Surrogate-model predictions

## orthorhombic Ag3Sn(021) on a hexagonal V2AlC(0001) substrate
ML-r2SCAN+rVV10 results
work of separation: 3.5 J/m²

## orthorhombic LaYO3(100) on a cubic TiCoSb(110) substrate
ML-r2SCAN+rVV10 results
work of separation: 2.15 J/m²